ML estimates for materials that may not exist (not first-principles results)

Q: What does ML-DFT-r2SCAN give for trigonal Ti(AsO4)F (space group P31c) (absolute temperature 300 K)?
A: The 90% quantile of the κ_L-weighted phonon frequency distribution is 264 1/cm.

Task: estimate the ML-r²SCAN+U result for rhombohedral Sr2InTaO6 (space group R3) (absolute temperature 300 K).
Answer: 90% quantile of the κ_L-weighted phonon frequency distribution 226 1/cm

Q: What does ML-DFT-r2SCAN give for LiZnO3 (space group R3) (at 300 K)?
A: The 90% quantile of the κ_L-weighted phonon frequency distribution is 146 1/cm.

Task: estimate the ML-DFT-r2SCAN result for monoclinic CsRbGa2S4 (space group C2/c) (absolute temperature 300 K).
Answer: 90% quantile of the κ_L-weighted phonon frequency distribution 183 1/cm

Task: estimate the ML-DFT-r2SCAN result for monoclinic Ca2Sc5Ga5O17 (space group Cm) (absolute temperature 300 K).
Answer: 90% quantile of the κ_L-weighted phonon frequency distribution 198 1/cm

Task: estimate the ML-DFT-r2SCAN result for K5ReO6 (space group C2/m) (at 300 K).
Answer: 90% quantile of the κ_L-weighted phonon frequency distribution 228 1/cm

Q: What does ML-DFT-r2SCAN give for monoclinic SrY2F8 (space group C2/m) (absolute temperature 300 K)?
A: The 90% quantile of the κ_L-weighted phonon frequency distribution is 221 1/cm.

Q: What does ML-DFT-r2SCAN give for monoclinic Be3CoSe4 (space group Cc) (absolute temperature 300 K)?
A: The 90% quantile of the κ_L-weighted phonon frequency distribution is 127 1/cm.

Task: estimate the ML-DFT-r2SCAN result for monoclinic Li4Ba2MgHf2N6 (space group C2/m) (absolute temperature 300 K).
Answer: 90% quantile of the κ_L-weighted phonon frequency distribution 302 1/cm

Q: What does ML-r²SCAN+U give for triclinic AgCrBr6 (space group P-1) (absolute temperature 300 K)?
A: The 90% quantile of the κ_L-weighted phonon frequency distribution is 81 1/cm.

Q: What does ML-DFT-r2SCAN give for CuZn2BSe4 (space group I-4) (at 300 K)?
A: The 90% quantile of the κ_L-weighted phonon frequency distribution is 80 1/cm.

Task: estimate the ML-r²SCAN+rVV10 result for orthorhombic Zn5I4Cl6 (space group Ibam) (absolute temperature 300 K).
Answer: 90% quantile of the κ_L-weighted phonon frequency distribution 63.0 1/cm

Task: estimate the ML-DFT-r2SCAN result for tetragonal CeGe8SO21 (space group I-42m) (absolute temperature 300 K).
Answer: 90% quantile of the κ_L-weighted phonon frequency distribution 239 1/cm

Q: What does ML-DFT-r2SCAN give for hexagonal Sr2Mg4WN6 (space group P63) (absolute temperature 300 K)?
A: The 90% quantile of the κ_L-weighted phonon frequency distribution is 215 1/cm.

Q: What does ML-DFT-r2SCAN give for Lu3(SeO3)4Br (space group P63) (at 300 K)?
A: The 90% quantile of the κ_L-weighted phonon frequency distribution is 115 1/cm.

Q: What does ML-DFT-r2SCAN give for tetragonal MgMoF8 (space group P-421m) (absolute temperature 300 K)?
A: The 90% quantile of the κ_L-weighted phonon frequency distribution is 334 1/cm.

Task: estimate the ML-r²SCAN+U result for trigonal ZnMnIrO6 (space group P-31c) (absolute temperature 300 K).
Answer: 90% quantile of the κ_L-weighted phonon frequency distribution 179 1/cm

Task: estimate the ML-r²SCAN+rVV10 result for rhombohedral Mg2SeCl2 (space group R-3m) (absolute temperature 300 K).
Answer: 90% quantile of the κ_L-weighted phonon frequency distribution 157 1/cm

Task: estimate the ML-r²SCAN+U result for triclinic NdCr19O48 (space group P1) (absolute temperature 300 K).
Answer: 90% quantile of the κ_L-weighted phonon frequency distribution 248 1/cm

Task: estimate the ML-r²SCAN+rVV10 result for rhombohedral Ca3BiSb (space group R-3) (absolute temperature 300 K).
Answer: 90% quantile of the κ_L-weighted phonon frequency distribution 76 1/cm

Q: What does ML-DFT-r2SCAN give for monoclinic Rb2Sr2NpO6 (space group C2/m) (absolute temperature 300 K)?
A: The 90% quantile of the κ_L-weighted phonon frequency distribution is 177 1/cm.

Q: What does ML-r²SCAN+rVV10 give for CaY2ZrTe6 (space group R3) (at 300 K)?
A: The 90% quantile of the κ_L-weighted phonon frequency distribution is 70.9 1/cm.

Q: What does ML-DFT-r2SCAN give for rhombohedral In3BF12 (space group R-3m) (absolute temperature 300 K)?
A: The 90% quantile of the κ_L-weighted phonon frequency distribution is 163 1/cm.

Q: What does ML-DFT-r2SCAN give for monoclinic La9Mg6PaSb4O32 (space group P21/c) (absolute temperature 300 K)?
A: The 90% quantile of the κ_L-weighted phonon frequency distribution is 147 1/cm.